Estimated by a model fitted to DFT

Crystal; Theory; Remark; Ideal work of separation (W_sep) [J m⁻²]
Pm-3m CoAl(110) on an I4/mmm Pr2O2Te(101) substrate; estimated r2SCAN+rVV10; this method failed a lab check: work of separation; 0.95
P6/mmm LaCu2(0001) on a P-3m1 SrMg2Sb2(10-11) substrate; estimated r2SCAN+rVV10; this method failed a lab check: work of separation; 1.26
Im-3m Nb(110) on a R-3c Ti2O3(01-12) substrate; estimated r2SCAN+rVV10; -; 2.61
I4/mcm SrS2(112) on a Cmcm DyCl3(010) substrate; estimated r2SCAN+rVV10; -; 0.43
Fm-3m Pt(100) on a P4/mmm TiAlN2(001) [rock salt (100)] substrate; estimated r2SCAN+rVV10; -; 3.93
Pm-3m CoAl(100) on P42/n Zr3Ge(100); estimated r2SCAN+rVV10; -; 5.2
P4/mmm FePt(001) on a R32 Ni3S2(01-12) substrate; estimated r2SCAN+rVV10; -; 3.65
Pm-3m HoRh(110) on a P41212 SiO2(001) substrate; estimated r2SCAN+rVV10; this method failed a lab check: work of separation; 2.87